* Mg5Au6Sn [Cmmm]: ML-DFT (r2SCAN) interband ε2 (1.5 eV) 35
* ScSr3 [I4/mmm]: ML-DFT (r2SCAN) interband ε2 (1.5 eV) 15